Estimated by a model fitted to DFT

surrogate HSE predicts that a hafnium–fluorine defect pair (Hf_Ga–F_i) in β-gallia (remark: shallow levels aren't counted) has a trap level Et − Ev (+/0) of 0.8 eV.

ML-estimated HSE gives a vacancy–oxygen defect pair (V_Hf–O_i) in ferroelectric orthorhombic hafnium dioxide (remark: shallow levels aren't counted) a trap level Et − Ev (0/2-) of 1.88 eV.

ML-predicted HSE predicts that a magnesium–nitrogen defect pair (Mg_Si–N_Si) in 4H-carborundum (remark: shallow levels aren't counted) has a trap level Et − Ev (-/2-) of 2.96 eV.

ML-HSE predicts that an arsenic–nitrogen defect pair (As_Mg–N_O) in magnesia (remark: shallow levels aren't counted) has a trap level Et − Ev (+/0) of 3.25 eV.